Q: What does ML-r2SCAN give for a dilute solid solution of hafnium in elemental iron [Im-3m]?
A: The dissolution energy from the elemental solute is 0.30 eV.

Task: estimate the ML-r2SCAN+rVV10 result for a dilute Sc solute in Bi [C2/m].
Answer: dissolution energy from the elemental solute -0.58 eV

Q: What does ML-r2SCAN give for a dilute solid solution of cobalt in aluminium?
A: The dissolution energy from the elemental solute is -0.71 eV.

Task: estimate the ML-r2SCAN+rVV10 result for dilute substitutional oxygen in carbon [P63/mmc].
Answer: dissolution energy from the elemental solute 3.23 eV